Task: estimate the ML-r²SCAN with HSE06 band edges result for 6H-SiC(0001) covered by InBi (remark: this method failed a lab check).
Answer: electron barrier 1.0 eV

Task: estimate the ML-HSE06 hybrid DFT result for Be at the B position in Tm3B5O12 (No. 53) (remark: further charges may be stable; 4f levels left out).
Answer: transition level above valence band (0/-1) 0.8 eV

Task: estimate the ML-r²SCAN+rVV10 result for the NiGe(210)–Sr(001) interface (remark: this method failed a lab check).
Answer: work of separation 2.0 J/m²

Q: What does ML-HSE06 hybrid DFT give for glassy La30.7Al13.8O33.3N22.2 (remark: a learned potential made the glass)?
A: The predicted gap with tail states is 3.2 eV.

Task: estimate the ML-r²SCAN with HSE06 band edges result for YRe on GaN(000-1) (remark: this method failed a lab check).
Answer: electron barrier 0.5 eV

Q: What does ML-r²SCAN+U give for the uranium ruthenium chromium oxide URuCr2O8 (No. 8)?
A: The electron effective mass is 7 m_e.

Q: What does ML-HSE06 hybrid DFT give for the barium hafnium zirconium oxide Ba3Hf2ZrO9 (No. 164)?
A: The formation energy is -3.5 eV/atom.

Q: What does ML-r2SCAN meta-GGA give for La3Tl3CBr8 (No. 4)?
A: The electronic permittivity by r2SCAN is 4.4.

Q: What does ML-HSE06+D3 give for a neutral S vacancy in MgSn2PbS4 (P1) (S-rich)?
A: The formation energy is 2.4 eV.

Task: estimate the ML-r²SCAN+rVV10 result for Mg(0001) on SrO-ended SrTiO3(001) (cubic perovskite structure) (remark: this method failed a lab check).
Answer: work of separation 0.7 J/m²

Q: What does an ML model of the study of adsorption in HSE06+D4 (starting from r²SCAN's structures) give for Cs3P2I9 (0001) (No. 164)?
A: The adsorption energy of H by HSE06+D4 is 0.7 eV.

Task: estimate the ML-r2SCAN meta-GGA result for KSiN2 (No. 166).
Answer: shear modulus 58 GPa

Q: What does an ML model of a dielectric-dependent hybrid + SOC give for β-Ga1.5Al0.5O3/β-Al0.5In0.25Ga1.25O3 (substrate: β-Al0.75Ga1.25O3(−201)) (remark: this method failed a lab check)?
A: The electron barrier from the first layer into the second is -0.1 eV.

Q: What does ML-r2SCAN meta-GGA give for the cadmium aluminum tin oxide CdAl12Sn5O24 (No. 1) (remark: without LO-TO splitting)?
A: The highest zone-center phonon is 935 cm-1.

Task: estimate the ML-r2SCAN meta-GGA result for RbCaB5H16 (No. 112).
Answer: hole mass 5 m_e

Task: estimate the ML-r²SCAN+rVV10 result for BL Mg2Al2Te5 (remark: this method failed a lab check).
Answer: work of separation 0.23 J/m²